the CoZn₁₃–InAlAs₂(001) interface was studied in ML-r2SCAN, where its interface energy per unit area equals 0.7 J m⁻².
Within ML-r2SCAN, LaRh2 on In2AsP(001) is found to have an interface energy per unit area of -0.5 J m⁻².